ML estimates for known or invented materials:

When Y19.8Si15Ti1.8O63.4 glass is calculated with ML-r2SCAN meta-GGA (remark: a learned potential made the glass), the predicted E_g including tail states is 3.77 eV.
We ran ML-r2SCAN+rVV10 with HSE06 band edges on the VN(100)/1L MoSe2 junction (remark: this method failed a lab check) and found that its Φ_Bn is 0.34 eV.
We ran ML-r2SCAN meta-GGA on La3WO9B [#173] and found that its E_form is -3.30 eV/atom.
We ran ML-r2SCAN+U on the rubidium barium nickel oxide Rb2Ba2Ni3O9 [#187] and found that its bulk elastic modulus is 66 GPa.
We ran ML-r2SCAN meta-GGA on Sr2Al7Si [P-4m2] and found that its bare plasma frequency ω_pl is 4.73 eV.
When gallium-tellurium-selenium glass (25 at.% Ga, 10 at.% Te and 65 at.% Se) is calculated with ML-HSE06 hybrid DFT (remark: a learned potential made the glass), the predicted bandgap without tail states is 1.72 eV.
When the interchange of one Al atom and one Y atom in Y-Ti-Al compound Y10TiAl3 [#194] (charge: 0) is calculated with ML-r2SCAN meta-GGA, the energy required to interchange two atoms on nearby lattice sites is 1.15 eV.
We ran ML-r2SCAN meta-GGA on YScTi6Cu6W4 [I4mm] and found that its electron-phonon resistivity at 300 K is 38.3 μΩ cm.
When a LuSi/GaN(0001) Schottky contact is calculated with ML-r2SCAN meta-GGA, the γ_int is 0.12 J/m^2.
We ran ML-r2SCAN meta-GGA on WCs3O3F3 [#146] and found that its predicted E_g is 5.03 eV.
We ran ML-r2SCAN and r2SCAN+rVV10 on BaSiHgPtS6 [#2] and found that its high-frequency dielectric constant ε_∞ is 6.58.
We ran an ML model of a dielectric-dependent hybrid + SOC on β-Al0.75In0.5Ga0.75O3/β-Al1.25In0.5Ga0.25O3 on β-Al0.5Ga1.5O3(001) (remark: this method failed a lab check) and found that its band offset VBM(β-Al0.75In0.5Ga0.75O3) − VBM(β-Al1.25In0.5Ga0.25O3) is 0.22 eV.